Estimates for ideal, clean interfaces

Calculations on Zr₅Si₃ (101̄0) on top of lanthanum tristannide (110) with ML-predicted r2SCAN+rVV10 yield a work of separation of 2.56 J/m².
With ML-predicted r2SCAN+rVV10, we obtain for Pm-3n V3Sn(100) on P2/c InNbO4(010) (remark: this method failed a lab check: work of separation) a work of separation of 2.57 J/m².
With ML-predicted r2SCAN+rVV10, we obtain for Pnma IrGe(011) on Fm-3m ScAs(100) a work of separation of 1.37 J/m².
With ML-predicted r2SCAN+rVV10, we obtain for HfRu (110) on top of lead (111) a work of separation of 2.33 J/m².